Estimates, from a fitted model

# ML-estimated total thermal conductivity [W/(m K)]; ML-estimated enthalpy of formation [eV atom⁻¹]; ML-estimated Debye characteristic temperature [K]
Tl3SbSe4 | 0.36 -0.30 113
RbPbF3 (rubidium lead fluoride) | 1.0 -2.6 196
Bi6Te6Ir4S9 | 1.8 -0.36 169
Tl3SbTe3 | 0.34 -0.24 101
SrMg2GaAs3 (strontium magnesium gallium arsenide) | 1.9 -0.8 301
Cu3BiSe4 | 4.3 -0.23 198
Mo0.82Ta0.18Se2 (molybdenum tantalum selenide) [R3m] | 7.9 -0.79 245
Cu1.536Ca0.384O0.9N0.18 | 1.4 -1.0 294
BSbO4 | 26 -2.0 503
Ca2Mg2P3 (calcium magnesium phosphide) | 3.9 -1.1 439
ZrPt0.8Y0.2S (zirconium platinum yttrium sulfide) | 3.6 -1.4 281
YbSmAs2O8 | 4.8 -2.6 414
Mg2Ge0.51C0.49 | 5.2 -0.23 596
K3SbTe4 | 0.73 -0.77 124
Sc0.63Yb1.37Si2O7 | 4.0 -3.5 532
Rb3AlCl6 (rubidium aluminum chloride) | 0.56 -2.2 176
PdSi3 | 18 -0.19 412
La0.87Nd0.13B6 (lanthanum neodymium boride) | 90 -0.53 722
PdNiP (palladium nickel phosphide) | 13 -0.54 267
CdZrS3 | 1.7 -1.4 258
SrAs7 (strontium arsenide) | 1.4 -0.30 222
CrSnTe3 (chromium tin telluride) | 1.2 -0.31 181
Re3Te4Cl | 1.3 -0.30 154
BeAl1.98Cr0.02O4 (beryllium aluminum chromium oxide) [Pnma] | 29 -3.4 1051
RhMoO3F | 4.1 -1.7 375
K2CuH4O4 | 2.0 -1.3 331
BeGeAs2 | 37 -0.21 410
S0.5O0.5 [Fddd] | 4.6 -0.9 212
W2NiO2 (tungsten nickel oxide) | 13 -1.0 368
MoSb2 (molybdenum antimonide) | 7.6 -0.09 301
Cd0.98Mn0.02Te (cadmium manganese telluride) | 3.7 -0.50 157
HfNiSb (hafnium nickel antimonide) [F-43m] | 12 -0.66 289